| Formula | Space group | Functional | Predicted VBM–CBM gap [eV] |
|---|---|---|---|
| Sn₂WO₅ (tin tungsten oxide) | P2₁/c, monoclinic | ML-DFT-HSE06 | 2.93 |
| Cu₃PSe₂S₂ | C2, monoclinic | ML-HSE06+D3 | 1.53 |
| CoGaTe₃ (cobalt gallium telluride) | P-3m1, trigonal | ML-DFT-HSE06 | 0.11 |
| NiCoAs₆ (nickel cobalt arsenide) | C2/m, monoclinic | ML-DFT-HSE06 | 0.00 |
| NiSbF₅ | C2/c, monoclinic | ML-DFT-HSE06 | 5.24 |
| La₂BaO₄ (lanthanum barium oxide) | Cmce, orthorhombic | ML-DFT-HSE06 | 4.34 |
| Na₂MnBr₄ (sodium manganese bromide) | Cmmm, orthorhombic | ML-DFT-HSE06 | 4.70 |
| Ca₃Se₂Br₂ | R-3m, rhombohedral | ML-DFT-HSE06 | 3.86 |
| Ag₂NbO₄ (silver niobium oxide) | P-1, triclinic | ML-DFT-HSE06 | 1.24 |
| Ca₂Pb₃F₁₀ (calcium lead fluoride) | C2/m, monoclinic | ML-DFT-HSE06 | 5.90 |
| Sr₂AlSbO₅ | Pc, monoclinic | ML-DFT-HSE06 | 4.21 |
| Rb8Na3LiNb4S16 | P-1 | ML-DFT-HSE06 | 3.18 |
| Ni₂P₃O₈ | P6₃mc, hexagonal | ML-DFT-HSE06 | 4.70 |
| KNaGa₂Ti₄O₁₂ | C2/c, monoclinic | ML-DFT-HSE06 | 4.88 |
| Y₁₅LuTi₆Nb₆O₅₁ | Fdd2, orthorhombic | ML-DFT-HSE06 | 4.70 |
| ordered AlSb₀.₅As₀.₅ | P-4m2, tetragonal | ML-GW (G0W0 from r²SCAN) | 1.59 |